| Formula | Symmetry | System | Functional | Remark | Result |
|---|---|---|---|---|---|
| Ca2Pt3O8 (0001)/BaSiO3 (001) heterointerface | - | - | ML-r²SCAN+rVV10 with HSE06 band edges | - | barrier height for holes going from the film to the substrate 1.57 eV |
| LuVP2 | R-3m | - | ML-DFT (r2SCAN) | - | enthalpy of formation -1.22 eV atom⁻¹ |
| Zr5Al4Fe2Au3 | P6_3/mmc | - | ML-DFT (r2SCAN) | - | plasma frequency ω_p 1.79 eV |
| In0.25Al0.75As/In0.9375Al0.0625As heterojunction grown on AlAs0.55Sb0.45(001) | - | - | ML-HSE06 with spin–orbit coupling | this method failed a lab check | barrier height for electrons going from the first layer to the second layer -0.90 eV |
| ZrNCl monolayer contacted by PdBi2 | - | - | ML-r²SCAN+rVV10 | - | rigid work of separation 0.29 J/m² |
| double-layer FeGa2Se4 | - | - | ML-r²SCAN+rVV10 | this method failed a lab check | work of separation 0.261 J/m² |
| Cu(001) on La2O3(0001) (A-type sesquioxide structure) | - | - | ML-r²SCAN+rVV10 with HSE06 band edges | - | n-type Schottky barrier 2.04 eV |
| (001)-oriented BaGeF4 surface | P4/nmm | from the bulk band edges | ML-hybrid DFT (HSE06) | - | E_vac − E_VBM 6.88 eV |
| MgCu7O8 | Cm | Mg and Cu on each other's sites, charge: 0 | ML-DFT (r2SCAN) | - | defect formation energy E_form of a closely spaced antisite pair 0.11 eV |
| Sr2Au3 | Pbca | - | ML-DFT (r2SCAN) | - | enthalpy of formation -0.80 eV atom⁻¹ |
| KZn2Po2 | C2/m | Po–Zn antisite pair, charge: 0 | ML-r²SCAN+rVV10 | - | defect formation energy E_form of a closely spaced antisite pair 2.69 eV |
| monolayer MoTe2 on Sn(100) | - | - | ML-r²SCAN+rVV10 | - | rigid work of separation 0.42 J/m² |
| (021)-oriented CsHgAlSe3 surface | C2/c | - | ML-r²SCAN+rVV10 | - | E_vac − E_VBM 4.91 eV |
| YCr(GaO3)2 | R-3 | - | ML-r²SCAN+U, with HSE06's ε∞ | - | low-frequency dielectric constant 15.0 |
| LaIn0.25Lu0.75O3/SrSn0.5Ti0.5O3 heterojunction grown on BaSnO3(001) | - | - | an ML model of a dielectric-dependent hybrid with spin–orbit coupling | this method failed a lab check | barrier height for electrons going from the first layer to the second layer -1.81 eV |
| Y16SnC7O8 | P-1 | - | ML-hybrid DFT (HSE06) | - | estimated electronic band gap 0.00 eV |